Estimates from a network trained on simulations

[ML-r2SCAN] CsAu(NH3) (space group C2/c): valence-band hole effective mass = 0.6 m_0
[ML-r2SCAN] triclinic Cl3 Ho2 Mo1 O5 Sn2 (space group P1, No. 1): valence-band hole effective mass = 5 m_0
[ML-HSE06 with spin-orbit coupling where it matters, averaged at 300 K, over all directions] hexagonal erbium copper tin sulfide (Er3CuSnS7) (space group P63, No. 173), carriers: holes: ⟨mh*⟩ (HSE06) = 1.1 m_0
[ML-r²SCAN+rVV10] monoclinic rubidium calcium vanadium sulfide (RbCaVS4) (space group P21/m, No. 11): valence-band hole effective mass = 1.4 m_0
[ML-r2SCAN] Y16Be2ZnCu6O35 (space group C2/m): valence-band hole effective mass = 5 m_0
[ML-r²SCAN+U] Ta2Cr2Cu2Sn2O13 (space group P-1): valence-band hole effective mass = 8 m_0
[ML-r²SCAN+rVV10] tetragonal sodium silver gallium sulfide (NaAgGa2S4) (space group I-4, No. 82): valence-band hole effective mass = 1.5 m_0
[ML-r2SCAN] Lu2Si2O7 (space group P-1): valence-band hole effective mass = 12 m_0
[ML-r²SCAN+rVV10] monoclinic Ce1 Ge2 Rb2 Se6 (space group C2/m, No. 12): valence-band hole effective mass = 2.2 m_0
[ML-r²SCAN+rVV10] tetragonal Cl5 Nb1 O1 Rb2 (space group I4mm, No. 107): valence-band hole effective mass = 2.3 m_0
[ML-r²SCAN+U] orthorhombic barium dysprosium nickel oxide (BaDy2NiO5) (space group Immm, No. 71): valence-band hole effective mass = 1.6 m_0
[ML-r²SCAN+rVV10] Ba2AsAt (space group R-3m): valence-band hole effective mass = 4 m_0
[ML-r2SCAN] Ba4ZrTi3O12 (space group I4mm): valence-band hole effective mass = 1.9 m_0
[ML-r²SCAN+rVV10] monoclinic C18H16O5Se (space group C2/c, No. 15): valence-band hole effective mass = 9 m_0
[ML-HSE06 with spin-orbit coupling where it matters, averaged at 300 K] Hg3PI2Cl (space group Pm): ⟨mh*⟩ (HSE06) = 0.5 m_0
[ML-r²SCAN, averaged at 300 K, over all directions] hexagonal Li1 S7 Si1 Y3 (space group P63, No. 173): average effective mass of holes = 1.4 m_0